Neural-network predictions (not calculations)

Task: estimate the ML-r2SCAN meta-GGA result for Pb5PtTi10O32 (P2_1, no. 4) (remark: without LO-TO splitting).
Answer: highest phonon wavenumber at q = 0 (without LO–TO splitting) 807 cm⁻¹

Q: What does ML-HSE06 hybrid DFT give for Cs on the Ga site in GaCsTe2 (I-42d, no. 122) (remark: further charges may be stable)?
A: The (1-/0) thermodynamic transition level above the valence band edge is 0.78 eV.

Q: What does ML-r2SCAN meta-GGA give for the (0001) surface of Ca3Gd4O9 (R32) (from the bulk band edges)?
A: The ionisation energy is 2.98 eV.

Task: estimate the ML-RPBE result for the (211) surface plane of pyrochlore Ti2Er2O7.
Answer: DFT-RPBE adsorption energy E_ads of O 1.47 eV

Q: What does ML-r²SCAN+rVV10 with HSE06 band edges give for the PtSn(10-10)/Ca2Sn(001) contact (remark: this method failed a lab check)?
A: The electron barrier height is 0.58 eV.

Task: estimate the ML-r²SCAN+rVV10 result for VN(001) (rock salt type) with an Al3Sc(111) overlayer (remark: this method failed a lab check).
Answer: interfacial cleavage energy 1.66 J m-2

Q: What does ML-r²SCAN+rVV10 give for Ga7BSe20 (Cm, no. 8)?
A: The mean linear CTE at 300 K is 12.6 ×10⁻⁶ K⁻¹.

Q: What does ML-r²SCAN+rVV10 give for Ce2SiCl2 (P-3m1, no. 164)?
A: The estimated energy gap is 0.04 eV.

Q: What does ML-r²SCAN with hybrid band edges give for amorphous BaO on monolayer MoSe2 (remark: a learned potential made the glass; this method failed a lab check)?
A: The conduction band offset Ec(insulator) − Ec(semiconductor) is 2.31 eV.

Task: estimate the ML-r²SCAN+rVV10 result for bilayer BiTe2 (remark: this method failed a lab check).
Answer: reversible work of separation per unit interface area 0.355 J m-2

Q: What does ML-r²SCAN+rVV10 give for a dilute Pt impurity in Bi (R-3m, no. 166)?
A: The ΔH_sol (elemental solute reference) is 0.73 eV.

Task: estimate the ML-r²SCAN+rVV10 result for amorphous Al50Ta44Ir6 oxide (remark: a learned potential made the glass).
Answer: E-modulus 112 GPa

Q: What does ML-r²SCAN+rVV10 give for 1T-CrSe2?
A: The ħω_p is 3.92 eV.

Q: What does ML-HSE06 hybrid DFT give for interstitial H in Mo3Bi10O24 (C2, no. 5) (remark: further charges may be stable)?
A: The (1-/0) thermodynamic transition level above the valence band edge is 3.28 eV.

Task: estimate the ML-r2SCAN meta-GGA result for the (110) surface plane of InPr3O6 (Cmc2_1, no. 36).
Answer: ΔE_H2O* (r2SCAN) -0.98 eV

Task: estimate the ML-r2SCAN meta-GGA result for Ga2ZnSiO6 (C2/c, no. 15) (temperature: 300 K).
Answer: lattice contribution to thermal conductivity in the isotopically pure limit 4.8 W/m·K